Estimated by a model fitted to DFT

Calculations on the Zn-on-Ga substitution paired with a single Ag atom replacing Ga at nearest-neighbour distance in β-Ga2O3 with ML-HSE06 yield a charge-neutral pair binding energy of 0.53 eV.